Output of a DFT surrogate

With ML-r²SCAN, we obtain for VMnZn3N4 in P-4 an elastic stiffness constant C12 of 111 GPa.
With ML-r²SCAN, we obtain for Ba2Nb2O7 in Cmcm an elastic stiffness constant C12 of 61 GPa.
With ML-r²SCAN, we obtain for MgCN2 (magnesium cyanamide) in C2/c an elastic stiffness constant C12 of 43 GPa.
With ML-r²SCAN, we obtain for Ta10Si4As2Rh5 in P3 an elastic stiffness constant C12 of 164 GPa.
Calculations on ScSb5 in P2_1/m with ML-r²SCAN yield an elastic stiffness constant C12 of 29 GPa.
With ML-r²SCAN, we obtain for PtRhSrGe2 in P4/nmm an elastic stiffness constant C12 of 76 GPa.
Calculations on Hf3Ir5Si2 in P4/mbm with ML-r²SCAN yield an elastic stiffness constant C12 of 174 GPa.
With ML-r²SCAN, we obtain for Ga4As2O11 in P21/c an elastic stiffness constant C12 of 125 GPa.
Calculations on Cu2Ca2SbP in P-6m2 with ML-r²SCAN yield an elastic stiffness constant C12 of 53 GPa.
Calculations on Mg2OS in Pmmn with ML-r²SCAN yield an elastic stiffness constant C12 of 61 GPa.
Calculations on RuCaO4 in C2/m with ML-r²SCAN yield an elastic stiffness constant C12 of 48 GPa.
Calculations on ZnFeSc2C in P4/mmm with ML-r²SCAN yield an elastic stiffness constant C12 of 28 GPa.
With ML-r²SCAN, we obtain for W3NbTa4 in Pmmm an elastic stiffness constant C12 of 188 GPa.
With ML-r²SCAN, we obtain for MgCu2SiTe2S2 in C2 an elastic stiffness constant C12 of 48 GPa.
Calculations on LaSi2Ge2 in P-3m1 with ML-r²SCAN yield an elastic stiffness constant C12 of 56 GPa.
Calculations on MgSc4O in C2/c with ML-r²SCAN yield an elastic stiffness constant C12 of 43 GPa.
Calculations on LuHoS3 in Pnma with ML-r²SCAN yield an elastic stiffness constant C12 of 56 GPa.
With ML-r²SCAN, we obtain for ZnPt7Mg2As3 in Immm an elastic stiffness constant C12 of 127 GPa.
Calculations on GaNiCa in Pmmn with ML-r²SCAN yield an elastic stiffness constant C12 of 42 GPa.
With ML-r²SCAN, we obtain for In2Au5 in R-3m an elastic stiffness constant C12 of 107 GPa.
With ML-r²SCAN, we obtain for Y4Sb2AsP in P-3m1 an elastic stiffness constant C12 of 39 GPa.
Calculations on Zn2AlLa in Pnma with ML-r²SCAN yield an elastic stiffness constant C12 of 40 GPa.
With ML-r²SCAN, we obtain for Sc5CoZn4 in P4/mmm an elastic stiffness constant C12 of 62 GPa.
With ML-r²SCAN, we obtain for In3Hf5 in I4/mcm an elastic stiffness constant C12 of 79 GPa.